Learned estimates of DFT results for possibly hypothetical materials:

amorphous Sb25Se75
functional: ML-r2SCAN with HSE06's shift
remark: a learned potential made the glass; this method failed a lab check
estimated Tauc gap: 1.20 eV

amorphous Hf61Al39 oxynitride with 18% N
functional: ML-r2SCAN with HSE06's shift
remark: a learned potential made the glass; this method failed a lab check
estimated Tauc gap: 4.26 eV

Te$_{45}$Sb$_{34}$Zn$_{21}$ glass
functional: ML-r2SCAN with HSE06's shift
remark: a learned potential made the glass; this method failed a lab check
estimated Tauc gap: 0.67 eV

amorphous Ge78Si17Ti5 oxide
functional: ML-r2SCAN with HSE06's shift
remark: a learned potential made the glass; this method failed a lab check
estimated Tauc gap: 5.17 eV

Si$_{0.89}$B$_{0.11}$O$_{1.14}$N$_{0.54}$ glass
functional: ML-r2SCAN with HSE06's shift
remark: a learned potential made the glass; this method failed a lab check
estimated Tauc gap: 5.42 eV

Te$_{40}$Ge$_{27}$Zn$_{20}$As$_{13}$ glass
functional: ML-r2SCAN with HSE06's shift
remark: a learned potential made the glass; this method failed a lab check
estimated Tauc gap: 0.69 eV

Nb$_{92}$Sn$_{8}$ glass
functional: ML-r2SCAN with HSE06's shift
remark: a learned potential made the glass; this method failed a lab check
estimated Tauc gap: 2.75 eV

Te$_{34}$Co$_{32}$Sb$_{20}$Ta$_{14}$ glass
functional: ML-r2SCAN with HSE06's shift
remark: a learned potential made the glass; this method failed a lab check
estimated Tauc gap: 1.65 eV

SnO$_{2}$-WO$_{3}$-Ga$_{2}$O$_{3}$ glass (19.3 mol% WO$_{3}$ and 7 mol% Ga$_{2}$O$_{3}$, balance SnO$_{2}$)
functional: ML-r2SCAN with HSE06's shift
remark: a learned potential made the glass; this method failed a lab check
estimated Tauc gap: 3.25 eV

Te$_{67}$As$_{26}$Fe$_{7}$ glass
functional: ML-r2SCAN with HSE06's shift
remark: a learned potential made the glass; this method failed a lab check
estimated Tauc gap: 0.69 eV

SrO-MgO-ZrO$_{2}$ glass (43 mol% MgO and 7 mol% ZrO$_{2}$, balance SrO)
functional: ML-r2SCAN with HSE06's shift
remark: a learned potential made the glass; this method failed a lab check
estimated Tauc gap: 4.26 eV

B$_{2}$O$_{3}$/ZrO$_{2}$-doped SiO$_{2}$ glass (2.6 mol% B$_{2}$O$_{3}$ and 2.1 mol% ZrO$_{2}$)
functional: ML-r2SCAN with HSE06's shift
remark: a learned potential made the glass; this method failed a lab check
estimated Tauc gap: 6.93 eV

Si$_{0.41}$Hf$_{0.3}$Al$_{0.26}$Sr$_{0.03}$O$_{0.72}$N$_{0.75}$ glass
functional: ML-r2SCAN with HSE06's shift
remark: a learned potential made the glass; this method failed a lab check
estimated Tauc gap: 4.03 eV

amorphous Ge56B44 oxynitride with 48% N
functional: ML-r2SCAN with HSE06's shift
remark: a learned potential made the glass; this method failed a lab check
estimated Tauc gap: 3.81 eV

amorphous Fe42La32Si26 oxide
functional: ML-r2SCAN with HSE06's shift
remark: a learned potential made the glass; this method failed a lab check
estimated Tauc gap: 4.51 eV

amorphous Ga76Si17Ta7 oxide
functional: ML-r2SCAN with HSE06's shift
remark: a learned potential made the glass; this method failed a lab check
estimated Tauc gap: 4.15 eV